Estimated by a model fitted to DFT

| Compound | Method | Ideal work of separation [J m-2] |
|---|---|---|
| SrBiO3(011) (P21/c)/MgAl2C2(0001) (P-3m1) interface | ML-r2SCAN+rVV10 | 1.6 |